Estimates for ideal, clean interfaces

At the ML-estimated r2SCAN+rVV10 level, Pm-3m RbCaF3(100) on I4/mmm OsAl2(001) shows a W_sep of 1.17 J/m2.
According to ML-estimated r2SCAN+rVV10, LaB6(111)/AuBr(001) (remark: this method failed a lab check: work of separation) has a W_sep of 0.4 J/m2.
According to ML-estimated r2SCAN+rVV10, Fddd TiSi2(010) on Fm-3m RbH(100) (remark: this method failed a lab check: work of separation) has a W_sep of 0.93 J/m2.
At the ML-estimated r2SCAN+rVV10 level, Pm-3m KZnF3(110) on P21/c Ca3WO6(010) shows a W_sep of 1.87 J/m2.